Machine-learning estimates, not calculations

| Compound | Space group | System | Theory | Result |
|---|---|---|---|---|
| alpha-Al$_{2}$O$_{3}$ | R-3c | Ta$_\text{Al}$-F$_\text{O}$ complex | ML-predicted HSE06 | binding energy of the complex (isolated defects minus complex) for F$_\text{O}^{+1}$ + Ta$_\text{Al}^{-2}$ → (F$_\text{O}$–Ta$_\text{Al}$)$^{-1}$ 2.04 eV |
| baddeleyite (O$_{2}$Zr) | - | F$_\text{i}$-In$_\text{Zr}$ complex | ML-predicted HSE06 | binding energy of the complex (isolated defects minus complex) for neutral defects 1.46 eV |
| hexagonal La2O3 | P-3m1 | P on La's site next to Zn on La's site | ML-estimated HSE06 | binding energy of the complex (isolated defects minus complex) for neutral defects 2.94 eV |
| cubic Y2O3 | Ia-3 | C on Y's site next to Zr on Y's site | surrogate HSE06 | binding energy of the complex (isolated defects minus complex) for C$_\text{Y}^{+3}$ + Zr$_\text{Y}^{+1}$ → (C$_\text{Y}$–Zr$_\text{Y}$)$^{+4}$ -0.15 eV |
| C | Fd-3m | Ga on C's site next to interstitial K | ML-predicted HSE06 | binding energy of the complex (isolated defects minus complex) for E$_{F}$ at the CBM 1.26 eV |
| wurtzite OZn | P6$_{3}$mc | Li$_\text{i}$-In$_\text{Zn}$ complex | ML-HSE06 | binding energy of the complex (isolated defects minus complex) for neutral defects -0.49 eV |
| monoclinic GaInO$_{4}$Zn | P2/m | Be$_\text{Zn}$-Be$_\text{In}$ complex, ordered alloy structure | estimated HSE06 | binding energy of the complex (isolated defects minus complex) for E$_{F}$ at the VBM 0.1 eV |
| zinc-blende GaSb | F-43m | F$_\text{i}$-Ti$_\text{Ga}$ complex | surrogate HSE06 | binding energy of the complex (isolated defects minus complex) for neutral defects 1.26 eV |
| orthorhombic N$_{2}$OSi$_{2}$ | Cmc2$_{1}$ | H$_\text{i}$-Be$_\text{i}$ complex | ML-estimated HSE06 | binding energy of the complex (isolated defects minus complex) for neutral defects 2.28 eV |
| monoclinic Ga$_{2}$O$_{3}$ | - | Mn$_\text{i}$-Ca$_\text{Ga}$ complex | ML-HSE06 | binding energy of the complex (isolated defects minus complex) for Ca$_\text{Ga}^{-1}$ + Mn$_\text{i}^{0}$ → (Ca$_\text{Ga}$–Mn$_\text{i}$)$^{-1}$ 0.23 eV |
| zinc-blende CdTe | F-43m | N on Te's site next to a vacancy of Cd | estimated HSE06 | binding energy of the complex (isolated defects minus complex) for N$_\text{Te}^{-1}$ + V$_\text{Cd}^{0}$ → (N$_\text{Te}$–V$_\text{Cd}$)$^{-1}$ 0.09 eV |
| rhombohedral LaAlO3 | R-3c | Ca on Al's site next to interstitial Be | ML-predicted HSE06 | binding energy of the complex (isolated defects minus complex) for E$_{F}$ at midgap 0.58 eV |
| 2H-WS2 | P63/mmc | Ga on W's site next to Sn on W's site | estimated HSE06 | binding energy of the complex (isolated defects minus complex) for Ga$_\text{W}^{-1}$ + Sn$_\text{W}^{0}$ → (Ga$_\text{W}$–Sn$_\text{W}$)$^{-1}$ 0.12 eV |
| zinc-blende ZnSe | F-43m | Hf on Zn's site next to Sb on Zn's site | estimated HSE06 | binding energy of the complex (isolated defects minus complex) for Hf$_\text{Zn}^{+1}$ + Sb$_\text{Zn}^{0}$ → (Hf$_\text{Zn}$–Sb$_\text{Zn}$)$^{+1}$ 0.86 eV |
| zinc-blende InP | F-43m | Be on In's site next to C on P's site | ML-predicted HSE06 | binding energy of the complex (isolated defects minus complex) for Be$_\text{In}^{-1}$ + C$_\text{P}^{-1}$ + 4 h⁺ → (Be$_\text{In}$–C$_\text{P}$)$^{+2}$ 0.4 eV |
| alpha-Ge | - | Mn$_\text{Ge}$-Ga$_\text{Ge}$ complex | ML-HSE06 | binding energy of the complex (isolated defects minus complex) for E$_{F}$ at the CBM -0.04 eV |
| fluorite CaF$_{2}$ | - | H$_\text{i}$-Ga$_\text{Ca}$ complex | ML-predicted HSE06 | binding energy of the complex (isolated defects minus complex) for Ga$_\text{Ca}^{+1}$ + H$_\text{i}^{+1}$ → (Ga$_\text{Ca}$–H$_\text{i}$)$^{+2}$ 0.07 eV |
| antiferrodistortive O$_{3}$SrTi | - | P$_\text{Ti}$-Lu$_\text{Sr}$ complex | estimated HSE06 | binding energy of the complex (isolated defects minus complex) for Lu$_\text{Sr}^{+1}$ + P$_\text{Ti}^{-1}$ → (Lu$_\text{Sr}$–P$_\text{Ti}$)$^{0}$ -0.04 eV |
| polar orthorhombic HfO$_{2}$ | Pca2$_{1}$ | P$_\text{Hf}$-Cd$_\text{Hf}$ complex | ML-estimated HSE06 | binding energy of the complex (isolated defects minus complex) for Cd$_\text{Hf}^{-2}$ + P$_\text{Hf}^{+1}$ → (Cd$_\text{Hf}$–P$_\text{Hf}$)$^{-1}$ 0.81 eV |
| cubic BAs | F-43m | Ag on B's site next to In on B's site | estimated HSE06 | binding energy of the complex (isolated defects minus complex) for Ag$_\text{B}^{+1}$ + In$_\text{B}^{0}$ → (Ag$_\text{B}$–In$_\text{B}$)$^{+1}$ 0.11 eV |
| c-BN | - | Ti$_\text{B}$-Br$_\text{N}$ complex | ML-estimated HSE06 | binding energy of the complex (isolated defects minus complex) for E$_{F}$ at the CBM 1.82 eV |
| zinc-blende SiGe | F-43m | P on Ge's site next to Pd on Ge's site, an ordered alloy | surrogate HSE06 | binding energy of the complex (isolated defects minus complex) for neutral defects 0.93 eV |
| 4H-CSi | - | F$_\text{C}$-Bi$_\text{C}$ complex | ML-estimated HSE06 | binding energy of the complex (isolated defects minus complex) for Bi$_\text{C}^{+1}$ + F$_\text{C}^{+1}$ → (Bi$_\text{C}$–F$_\text{C}$)$^{+2}$ 1.19 eV |
| zinc-blende GaP | F-43m | Na$_\text{i}$-Br$_\text{P}$ complex | surrogate HSE06 | binding energy of the complex (isolated defects minus complex) for Br$_\text{P}^{+2}$ + Na$_\text{i}^{+1}$ → (Br$_\text{P}$–Na$_\text{i}$)$^{+3}$ -0.74 eV |